Estimates from a network trained on simulations for known or invented materials (not first-principles results)

Calculations on La$_{14}$Al$_{28}$Bi$_{2}$Pd$_{7}$Au$_{26}$ (space group R3m, rhombohedral) with ML-r2SCAN yield a smallest principal plasma frequency of 2.27 eV.
With ML-r2SCAN+rVV10, we obtain for InS (space group P$\bar{6}$m2, hexagonal) a cohesive energy of the solid of 3.52 eV per atom.
With ML-r2SCAN, we obtain for Mg6ZnSb (space group Cmm2) a luminous transmittance of a 10 nm thick film of 15.3 %.
With ML-r2SCAN+rVV10, we obtain for tetragonal TaRu(110) deposited on hexagonal Nb$_{4}$AlC$_{3}$(0001) a minimum distance across the interface d$_{min}$ of 2.64 Å.
Calculations on C10H12N2Nb2S (space group P-1) with ML-r2SCAN+rVV10 yield a VB1–VB2 splitting of 0.044 eV.
Calculations on Sc$_{2}$IrGa$_{2}$ (space group C2/m, monoclinic) with ML-r2SCAN yield a bulk resistivity times mean free path along the axis where the product is largest of 41.0 ×10⁻¹⁶ Ω m².
With ML-r2SCAN, we obtain for ScMo6InSn5 (space group P-6m2) a DOS at the Fermi level of 0.507 per eV per atom.
With ML-r2SCAN shifted to the HSE06 gap, we obtain for Ba$_{3}$Y$_{2}$O$_{6}$ (space group I4/mmm, tetragonal) an index of refraction at 589 nm of 1.96.
Calculations on Gd7RhF12 (space group P1) (at 300 K) with ML-r2SCAN+rVV10 yield a median relaxation time of heat-carrying phonons of 14.3 ps.
Calculations on Hf$_{2}$ZnAl$_{2}$ (space group C2/m, monoclinic) with ML-r2SCAN yield a reflectivity (650 nm) of 51.4 %.
Calculations on Pt4In (space group I4/m) with ML-r2SCAN yield a CIELAB lightness L* of 84.0.
Calculations on Tl$_{2}$AsF$_{5}$ (space group Cmcm, orthorhombic) with ML-r2SCAN+rVV10 yield a ΔH$_{f}$ (incl. SOC) of -2.10 eV per atom.
With ML-r2SCAN, we obtain for SiCu$_{2}$Ag$_{5}$ (space group I4/mmm, tetragonal) an interband contribution to ε$_{2}$ at 0.75 eV of 43.2.
Calculations on V$_{5}$RuPt$_{4}$ (space group P4/mmm, tetragonal) with ML-r2SCAN yield a lowest bare plasma energy over all polarisations of 3.03 eV.
With ML-r2SCAN+rVV10, we obtain for cubic VH$_{2}$(111) deposited on trigonal Si$_{3}$N$_{4}$(10$\bar{1}$0) a minimum distance across the interface d$_{min}$ of 1.66 Å.
Calculations on FeRh$_{5}$Ga$_{2}$ (space group I4/mmm, tetragonal) with ML-r2SCAN yield a lowest bare plasma energy over all polarisations of 3.33 eV.
Calculations on Sr$_{2}$RuPt$_{3}$Si$_{4}$ (space group P$\bar{4}$m2, tetragonal) with ML-r2SCAN yield a solar absorptance α$_{s}$ (opaque) of 41.7 %.
Calculations on Sr$_{2}$Cd$_{2}$P$_{3}$ (space group C2/m, monoclinic) with ML-GW (G₀W₀@r2SCAN) yield an estimated lowest direct bandgap including spin-orbit interaction of 1.17 eV.
Calculations on ZnAlCrO$_{4}$ (space group Imma, orthorhombic) with ML-r2SCAN+U yield an estimated change in band gap per unit volumetric strain of -1.94 eV.
With ML-r2SCAN, we obtain for Sn4RuRhF2 (space group C2/m) a spectral width of the indefinite-permittivity range of 0.001 eV.
Calculations on La4Mn2C (space group C2/m) with ML-r2SCAN yield a density of 5.96 g/cc.
With ML-r2SCAN, we obtain for Ga2IrAu5 (space group Pbam) a spectral width of the indefinite-permittivity range of 0.000 eV.
Calculations on AgSn4Ge10Se6S (space group Cm) with ML-r2SCAN+rVV10 yield a spectral width of the indefinite-permittivity range of 0.023 eV.
Calculations on AlZnFeNi$_{5}$ (space group I4/mmm, tetragonal) with ML-r2SCAN yield a Poisson's ratio ν of 0.309.